crystal & theory & remark & separation work [J/m^2] \\
\hline
rutile-structured GeO$_{2}$(100) covered by Zn(0001) & ML-r2SCAN+rVV10 & this method failed a lab check & 0.44 \\
TiO2-ended BaTiO$_{3}$(001) covered by Cd(0001) & ML-r2SCAN+rVV10 & this method failed a lab check & 0.73 \\
Li-ended LiAlO$_{2}$(101) covered by Li(110) & ML-r2SCAN+rVV10 & this method failed a lab check & 0.81 \\
Mo-ended Mo$_{3}$Si(001) covered by Ca(111) & ML-r2SCAN+rVV10 & this method failed a lab check & 2.27 \\
TaC(001) covered by AgMg(110) & ML-r2SCAN+rVV10 & this method failed a lab check & 1.65 \\
NiSi(111) covered by Cu(001) & ML-r2SCAN+rVV10 & this method failed a lab check & 3.15 \\
TiAl(101) on PbWO4(001) (scheelite structure) & ML-r2SCAN+rVV10 & this method failed a lab check & 1.49 \\
LiCl(001) covered by Sb(0001) & ML-r2SCAN+rVV10 & this method failed a lab check & 0.20 \\
WC-ended W$_{2}$C(110) covered by Ni(001) & ML-r2SCAN+rVV10 & this method failed a lab check & 4.61 \\
CuZn(110) on Li2O(110) (antifluorite structure) & ML-r2SCAN+rVV10 & this method failed a lab check & 1.03 \\
TaN-ended tungsten carbide-structured TaN(10−11) covered by La(001) & ML-r2SCAN+rVV10 & this method failed a lab check & 2.77 \\
TiN(001) on OsO2(110) (rutile structure) & ML-r2SCAN+rVV10 & this method failed a lab check & 2.70 \\